Surrogate-model predictions for possibly hypothetical materials (not calculations)

compound	symmetry	case	method	remark	result
monoclinic Sn2In8Se15	C2/c, monoclinic	-	ML-HSE06 hybrid DFT	-	predicted VBM–CBM gap 0.31 eV
(10-17)-oriented rhombohedral Ir3CaGe7 surface	R-3c, rhombohedral	-	ML-r2SCAN meta-GGA	-	E_surf 1.19 J/m²
tetragonal Mg4Se3S	I-42m, tetragonal	-	ML-r2SCAN meta-GGA	-	optical dielectric constant calculated with r2SCAN 4.13
tetragonal MoLa2O6	I41/acd, tetragonal	Cl on the O site (ClO)	an ML model of the study of a defect (r²SCAN, against HSE06's band edges, with one trapped carrier's self-interaction removed)	further charges may be stable	E_f(defect) at E_F = (E_V + E_C)/2 for the most favorable chemical potentials 1.07 eV
orthorhombic Sn4Ni5Co2Sc4	Immm, orthorhombic	-	ML-r2SCAN meta-GGA	-	shear modulus 57 GPa
cubic Be2Mg	Fd-3m, cubic	-	ML-r2SCAN meta-GGA	-	B_0 82 GPa
P4/mmm K2PdCl4(111) on Pbam Ca2SnO4(101)	-	-	ML-r²SCAN+rVV10 with HSE06 band edges	-	ΔE_v (K2PdCl4 relative to Ca2SnO4) -0.65 eV
orthorhombic Sr12SbAsP4N2	Pmmn, orthorhombic	Sr on the N site (SrN)	ML-HSE06 hybrid DFT	further charges may be stable	(+/0) level relative to the valence band maximum 1.18 eV
SrTiO3/NaTaO3 heterojunction, pseudomorphic on K0.5Ag0.5TaO3(001)	-	-	an ML model of a dielectric-dependent hybrid with spin–orbit coupling	this method failed a lab check	ΔE_v (SrTiO3 relative to NaTaO3) 0.46 eV
double perovskite MoZnSr2O6	I4/m, tetragonal	F on the O site (FO)	ML-r²SCAN with HSE06 band edges	further charges may be stable	(+/0) level relative to the valence band maximum 3.06 eV
monoclinic Al2(SO4)(OH)3Cl·6H2O	C2/c, monoclinic	-	ML-r²SCAN+rVV10	-	m_e* 0.50 mₑ
orthorhombic PbB5O7F3	Cmc21, orthorhombic	-	ML-r2SCAN meta-GGA	-	B_0 39.4 GPa
Ni12CuC5	Immm	-	ML-r2SCAN meta-GGA	-	plasma energy ħω_p 2.51 eV
melt-quenched amorphous (SiO2)0.96(SnO2)0.04	-	-	ML-r²SCAN+rVV10	a learned potential made the glass	tensile modulus 67 GPa
tetragonal Ni8Na9Rb3H16	I4/mmm, tetragonal	-	ML-r2SCAN meta-GGA	-	B_0 33.6 GPa
amorphous Ta60Sc40 oxide	-	-	ML-HSE06 hybrid DFT	a learned potential made the glass	predicted E_g (with band tails) 4.77 eV
1L-WSi2N4 in contact with Sb(0001)	-	-	ML-r²SCAN+rVV10 with HSE06 band edges	this method failed a lab check	n-type SBH 1.22 eV
GaF4	P21/c	-	ML-r²SCAN+U+rVV10	-	m_e* 5.5 mₑ
krieselite (Al2GeO4F2)	-	(301) face, from the bulk band edges	ML-HSE06 hybrid DFT	-	VBM depth below vacuum 10.46 eV
monoclinic Ti4Mg8O7N5	C2/m, monoclinic	vacancy-mediated O self-diffusion, ion charge: -2, path: the easiest	ML-HSE06 on a learned potential's paths	-	migration barrier 2.50 eV
orthorhombic HfZn2O4	Imma, orthorhombic	at 300 K	ML-r2SCAN meta-GGA	-	isotopically pure lattice thermal conductivity 6.8 W/(m K)
monoclinic Al2La4O9	P21/c, monoclinic	-	ML-r2SCAN meta-GGA	-	m_h 9.9 mₑ
orthorhombic NbRb3TeS3	Pmc21, orthorhombic	Te vacancy (VTe)	ML-DD-RSH-CAM	further charges may be stable	(+/0) level relative to the valence band maximum 2.35 eV
a-SiO2/(Al,C)O_x/a-HfO2 (Al:C = 75:25 in the interlayer)	-	-	ML-r2SCAN meta-GGA	a learned potential made the glass; this method failed a lab check; the HfO2 is largely crystalline	ΔVt 0.085 V